ScBa2SbO6 in P21/c
functional: ML-DFT-HSE06
static dielectric constant: 22.1

ZnBa3O4 in R-3m
functional: ML-DFT-r2SCAN
static dielectric constant: 23.5

MoHfGaS6 in P42nm
functional: ML-r2SCAN+U and HSE06
static dielectric constant: 27.8

MgSm2SiO6 in C2/c
functional: ML-DFT-r2SCAN
static dielectric constant: 16.5

Ge3NdFe2O9 in P-1
functional: ML-r2SCAN+U and HSE06
static dielectric constant: 12.0

LaRh3O6 in Pnma
functional: ML-DFT-r2SCAN
static dielectric constant: 17.0

WMg2CaN4 in Pmn21
functional: ML-DFT-r2SCAN
static dielectric constant: 9.6

CuLa2SbSe4Te in Pnma
functional: ML-r2SCAN+rVV10
static dielectric constant: 39.6

Mg2Cd2TeS3 in Pm
functional: ML-HSEsol
static dielectric constant: 7.9

Sm2Si7PbO19 in P63/m
functional: ML-DFT-HSE06
static dielectric constant: 7.4

Cd2BF7 in Pnma
functional: ML-r2SCAN and r2SCAN+rVV10
static dielectric constant: 6.21

Y2Mg3Ge3O12 in I41/acd
functional: ML-r2SCAN and HSE06
static dielectric constant: 10.5